These calculated values have been blurred a little, so none is exact.

If approximate r2SCAN meta-GGA is used for Ta hopping between interstitial positions in AlN (2+ charge state, unpaired electrons: 1), the resulting migration barrier in the (0 0 1) plane is about 1.30 eV.
Density functional theory with approximate r²SCAN+rVV10 with HSE06 band edges puts the valence band lineup (HfS2 measured from CdCl2) for a CdCl2/HfS2 heterobilayer (remark: this method failed a lab check: barrier for holes) at 2.4 eV.
Density functional theory with approximate r2SCAN meta-GGA puts the binding energy of the complex (> 0 is attractive) for C_S¹⁻ + Nb_Mo¹⁻ -> (C_S–Nb_Mo)²⁻ for a Nb–C defect pair (Nb_Mo–C_S) in 2H-MoS2 (P6_3/mmc) at -0.5 eV.
For a system consisting of F-43m NdPdBi (100) with an Ibam Ba2ZnAs2 (010) overlayer (remark: 4f levels left out), the approximate r²SCAN+rVV10 with HSE06 band edges valence band lineup (Ba2ZnAs2 measured from NdPdBi) is about -1.5 eV.
The upper-bound migration barrier for 3D percolation obtained with approximate r2SCAN meta-GGA for S hopping between interstitial positions in tetragonal OSn (neutral charge state) is about 2.93 eV.
If you need the metastable ε(1−/2−) − E_v for a H–Si defect pair (H_i–Si_As) in c-AsB, approximate HSE06 hybrid DFT gives 1.59 eV.
As for a N–Sn defect pair (N_i–Sn_Hf) in monoclinic HfO2 (P2_1/c) (remark: Sn_Hf–N_i(+5) may not be converged), the metastable ε(5+/4+) − E_v with approximate r2SCAN meta-GGA comes out at about -0.38 eV.
Result for a vacancy–P defect pair (V_Se–P_Se) in 2H-Se2W (P6_3/mmc), approximate HSE06 hybrid DFT level, binding energy of the complex (> 0 is attractive) for neutral pair from neutral constituents: -0.26 eV.
Approximate r²SCAN (VASP, relaxed, k points: 4) change in n-type Schottky barrier height for B for Si in plane 4 (site 1, with 4 Si as neighbours) at a contact of amorphous Ti0.50Si0.50 on Si, sample 6: about 0.7 eV.
Modelling N migration by the vacancy mechanism in Si (Fd-3m, diamond-cubic, on Si's site, paired with a vacancy of Si, charge 0, unpaired electrons: 1) (remark: The program warned of excitonic_instability at the lowest form or on the highest hop, so an electronic state may not be the lowest) with approximate HSE06 hybrid DFT, one finds that the highest transition state energy for dopant hopping is 3.17 eV.
This section concerns α-FeSi2 on SiGe(001), whose hole injection barrier in approximate r²SCAN with HSE06 band edges is 0.15 eV.
For O substituting for As or P at the In0.5Al0.5As/InP(001) interface (at a coverage of 1.43 × 10¹⁴ atoms cm⁻²), the approximate HSE06 hybrid DFT impurity segregation energy (interface minus bulk In0.5Al0.5As) is 0.49 eV.
Applied to Fm-3m ZrC(100) on R3m InSe(0001) (remark: this method failed a lab check: a barrier's change between two metals on one substrate), approximate r²SCAN+rVV10 with HSE06 band edges gives the electron injection barrier as -0.47 eV.
Approximate r2SCAN meta-GGA puts the diffusion activation energy for diffusion of Ni-site Ag via Ni vacancies in Ni at about 2.9 eV.
